However they are worded, all statements below give machine-learned estimates of the named method's results, not calculations or measurements. Some random noise has been added.

Checked the ML-predicted r²SCAN+rVV10 work of separation for the In (101)/Al-terminated Ta2AlC (0001) (211 MAX type) interface after the addition of 7.2e14 atoms/cm² of carbon (remark: this method has passed no lab check, and failed one on pairs that react) and got 1.1 J m⁻².
For the Al-vacancy pair (Al_i–V_N) in c-BN, the binding energy (positive if they attract) (between neutral defects) at the ML-predicted HSE06 level of theory is 5.5 eV.
For a B–W defect pair (B_{i}–W_{i}) in alpha-Al2O3, ML-predicted HSE06 gives the Eb (positive = bound) for neutral pair from neutral constituents as 3.56 eV.
For the oxygen interstitial located at the Si (001)/La5Si3 boundary (remark: an idealized interface), the ML-predicted r²SCAN interface segregation energy is about -1.7 eV.
According to ML-predicted r²SCAN, the dopant segregation energy (positive if the dopant prefers the semiconductor interior to every interface site) for the Pb (fcc)/Si (001) interface with one gold atom in an interstitial position (remark: an idealized interface) equals -2.69 eV.
Density functional theory with ML-predicted r²SCAN+rVV10 puts the work of separation after relaxation for In2O3 (110) (bixbyite structure) coated with Ta (110), with 8.3e14 atoms/cm² of sulfur at the boundary (remark: this method failed a lab check: a work of adhesion's change between two substrates) at 1.4 J m⁻².
Going by ML-predicted r²SCAN+rVV10, the work of adhesion (energy per area to part the interface into relaxed surfaces, leaving the impurity where the energy is lower) for Ti (0001) deposited over 2.6 atoms/nm² of boron on TiB (210) (FeB type) (remark: this method has passed no lab check, and failed one on pairs that react) should be 4.79 J m⁻².
Evaluating the binding energy of the complex for neutral defects (positive = bound) for a vacancy of Hf next to interstitial Al in HfZrO4 (Pc, an ordered alloy) with ML-predicted HSE06 gives about 10.25 eV.
Evaluating the segregation energy for boron on the Si sublattice at the junction of Hf and Si (001) (remark: an idealized interface) with ML-predicted r²SCAN gives -1.03 eV.
